Estimates for ideal, clean interfaces

Crystal	Functional	Remark	Work of separation [J/m²]
hexagonal TaB2(10-11) on rock-salt InTe(111)	ML-r2SCAN+rVV10	-	1.23
P21/m Nb2Se3(10-1) on Pbam Ca2SnO4(101)	ML-r2SCAN+rVV10	this method failed a lab check: work of separation	0.95
rock-salt LuN(100) on anti-Ruddlesden–Popper Ca4Bi2O(001)	ML-r2SCAN+rVV10	-	0.71
P63/mmc BN(0001) on Pnma PbCl2(001)	ML-r2SCAN+rVV10	-	0.24
tetragonal Nb3Si2(100) on cubic TaC(100)	ML-r2SCAN+rVV10	-	3.02
ZnGa2O4(001) with a CuAu(101) overlayer	ML-r2SCAN+rVV10	this method failed a lab check: a work of adhesion's change between two substrates	0.98
kesterite Cu2ZnSnS4(100) on tetragonal BaWO4(001)	ML-r2SCAN+rVV10	-	0.43
cubic HfRu(110) on hexagonal SrAgP(10-10)	ML-r2SCAN+rVV10	this method failed a lab check: work of separation	1.72